Estimates for ideal, clean interfaces

Pm-3m LaZn(110) on P-4m2 Si3Ge(110) [diamond structure (100)] / estimated r²SCAN+rVV10 (remark: this method failed a lab check: work of separation) / separation work 2.58 J/m²
LiTl(100) (Pm3̄m) covered by IrSi(011) (Pnma) / estimated r²SCAN+rVV10 / separation work 2.13 J/m²
Pnma GdGaO3(100) on Pnma TcP3(100) / estimated r²SCAN+rVV10 / separation work 1.4 J/m²
ZnSnSb₂(100) (I4̄2d) covered by FePt(001) (P4/mmm) / estimated r²SCAN+rVV10 (remark: this method failed a lab check: work of separation) / separation work 2.7 J/m²
P63/mmc Tc(10-11) on I41md TaAs(101) / estimated r²SCAN+rVV10 / separation work 4.49 J/m²
P3121 Se(10-10) on P-3m1 AgScSe2(10-10) / estimated r²SCAN+rVV10 / separation work 0.3 J/m²
F-43m CdS(110) on F-43m LiAlGe(110) / estimated r²SCAN+rVV10 / separation work 1.58 J/m²
NbRu(101) (P4/mmm) covered by TiRe(110) (Pm3̄m) / estimated r²SCAN+rVV10 / separation work 6.4 J/m²
InF₃(011̄2) (R3̄c) covered by IrGe₄(101̄0) (P3₁21) / estimated r²SCAN+rVV10 (remark: this method failed a lab check: work of separation) / separation work 0.91 J/m²
AuSn(101̄1) (P6₃/mmc) covered by AcH₂(111) (Fm3̄m) / estimated r²SCAN+rVV10 / separation work 1.67 J/m²
Im-3m W(100) on P-3m1 HfSe2(0001) / estimated r²SCAN+rVV10 (remark: this method failed a lab check: work of separation) / separation work 1.78 J/m²
Al₂O₃(011̄2) (R3̄c) covered by Zr(101̄0) (P6₃/mmc) / estimated r²SCAN+rVV10 (remark: this method failed a lab check: work of separation) / separation work 2.07 J/m²
Cmc21 WP2(021) on P-3m1 CaCd2As2(0001) / estimated r²SCAN+rVV10 (remark: this method failed a lab check: work of separation) / separation work 0.89 J/m²
Sc(0001)/B-terminated YB₂(0001) (aluminium diboride type) interface / estimated r²SCAN+rVV10 (remark: this method has passed no lab check, and failed one on pairs that react) / ideal work of separation (W_sep) 7.22 J/m²
K₂SnCl₆(110) (Fm3̄m) covered by NiS(112̄0) (R3m) / estimated r²SCAN+rVV10 (remark: this method failed a lab check: work of separation) / separation work 0.22 J/m²
AgMg(110) on YVO4(110) (zircon structure) / estimated r²SCAN+rVV10 (remark: this method failed a lab check: a work of adhesion's change between two substrates) / ideal work of separation (W_sep) 0.84 J/m²